Estimated by a model fitted to DFT

W replacing a Zr atom beside Al replacing a Zr atom in monoclinic ZrO2 was studied in estimated HSE06, where its reaction energy gain for Al_Zr(-1) + W_Zr(0) → Al_Zr–W_Zr(-1) equals 0.11 eV.
A complex of substitutional Cl on the O sublattice and substitutional Nb on the Zn sublattice in wurtzite ZnO in P63mc was studied in estimated HSE06, where its binding energy (positive if they attract) (Cl_O(+1) + Nb_Zn(+1) → Cl_O–Nb_Zn(+2)) equals -0.66 eV.